Rough figures, taken from calculations and perturbed at random.

Entry for interfacial As-site Sb in the In₀.₅Al₀.₅As/In₀.₅Ga₀.₅As(001) heterostructure (0.72×10¹⁴ atoms/cm²): approximate r²SCAN change in the band offsets of In₀.₅Al₀.₅As relative to In₀.₅Ga₀.₅As = about 0.02 eV.
For the shift in band alignment of silicon with respect to Si₀.₇₅Ge₀.₂₅ for tin occupying germanium or silicon sites at the interface of silicon grown on (001)-oriented Si₀.₇₅Ge₀.₂₅ (0.41×10¹⁴ atoms/cm²) (remark: the alloy is an ordered stand-in), the approximate r²SCAN value is about -0.01 eV.
We report the approximate r²SCAN shift in band alignment of silicon with respect to Si₀.₇₅Ge₀.₂₅ for carbon occupying germanium or silicon sites at the interface of silicon grown on (001)-oriented Si₀.₇₅Ge₀.₂₅ (0.41×10¹⁴ atoms/cm²) (remark: the alloy is an ordered stand-in) as about 0.03 eV.
For Pb substituting for Ge at the interface between GaAs and the Ge(110) substrate (1.46×10¹⁴ atoms/cm²), we find the approximate r²SCAN change in the band offsets of GaAs relative to Ge to be 0.04 eV.
If you need the band offset shift (Ge − Si) for Pb in place of Ge or Si at the interface of Ge on Si(001) (1.69×10¹⁴ per cm²), approximate r²SCAN gives -0.05 eV.
The approximate HSE06 result for the change in the band offsets of In₀.₂₅Ga₀.₇₅As relative to GaAs of Sc in place of Ga or In at the interface of In0.25Ga0.75As on GaAs(001) (1.56×10¹⁴ per cm²) is 0.01 eV.
Method: approximate r²SCAN; property: change in the band offsets of Al₀.₂₅Ga₀.₇₅N relative to GaN; structure: the hydrogen interstitial at the interface between Al₀.₂₅Ga₀.₇₅N and the GaN(0001) substrate (2.85×10¹⁴ atoms/cm²); value: -0.07 eV.
For the Ge/Si₀.₂₅Ge₀.₇₅(001) heterojunction with an interfacial Ge or Si atom replaced by C (1.59×10¹⁴ atoms/cm²) (remark: the alloy is an ordered stand-in), the shift in band alignment of germanium with respect to Si₀.₂₅Ge₀.₇₅ expected from approximate HSE06 is 0.0 eV.
According to approximate r²SCAN, the band offset shift (Ge − Si) for Pb in place of Ge or Si at the interface of Ge on Si(001) (0.84×10¹⁴ per cm²) equals about 0.0 eV.
Modelling B_Al, B_Ga or B_In at the In₀.₅Al₀.₅P/In₀.₅Ga₀.₅P(001) interface (0.78×10¹⁴ atoms/cm²) with approximate r²SCAN, one finds that the change in the band offsets of In₀.₅Al₀.₅P relative to In₀.₅Ga₀.₅P is about 0.0 eV.
